All results below come from a machine-learned surrogate that estimates what the named method would give; none is a calculation or measurement. Some random noise has been added.

The estimated hybrid DFT (HSE06) data give the pairing energy (neutral defects, > 0 is attractive) for a complex of a Br dopant on an O site and an As dopant on a Mg site in magnesium oxide as about 0.3 eV.
With exchange and correlation described by estimated hybrid DFT (HSE06), the binding energy for neutral defects (> 0 is attractive) for the Au<sub>i</sub>–Ag<sub>i</sub> complex in gallium antimonide (GaSb) is 0.70 eV.
For the first-neighbour pair formed by a single chromium atom replacing Mo and arsenic occupying one S site in 1L MoS₂, the estimated hybrid DFT (HSE06) pair binding strength (energy by which the neutral pair lies below its separate neutral constituents) is 1.1 eV.
Density functional theory with estimated hybrid DFT (HSE06) puts the complex binding energy (positive means attraction) for neutral pair from neutral constituents for the palladium-barium pair (Pd_{Hf}–Ba_{Hf}) in ZrHfO4 (Pc, #7, ordered alloy) at about 0.7 eV.
In the case of the Te-F pair (Te_F–F_i) in fluorite calcium difluoride, the binding energy E_b (neutral defects, isolated defects minus complex) from estimated hybrid DFT (HSE06) is 1.9 eV.
The estimated hybrid DFT (HSE06) data give the pairing energy (isolated defects minus complex) for neutral defects for Fe on the In site adjacent to Sb on the As site (FeIn–SbAs) in CuAu-I ordered In0.5Ga0.5As (P-4m2, ordered alloy) as 0.3 eV.
Our estimated hybrid DFT (HSE06) estimate of the binding energy of the complex (neutral defects, positive if bound) for Sb on W's site next to interstitial S in 2H-WSe2 (P63/mmc) is 0.0 eV.
